Estimates, from a fitted model

Columns: ML-estimated band-gap energy [electron volts]; ML-estimated linear thermal expansion coefficient [10⁻⁶ K⁻¹]; ML-estimated thermal conductivity [W/(cm K)]
Cu2HgGeSe3S | 0.95 8.8 0.0099
Y2TiNiO6 | 2.50 10.3 0.0279
NbAgP2S6 | 1.48 16.4 0.0184
NaFe2CaO4 | 1.70 12.7 0.059
Cd2InAgS4 | 1.87 4.0 0.0200
Tl2SnCl5.66I0.34 | 3.37 29.7 0.00490
PdBr2O6 | 1.83 29.1 0.0314
Nd0.01Al0.99H6IO4 (C2/c, no. 15) | 5.21 22.1 0.0155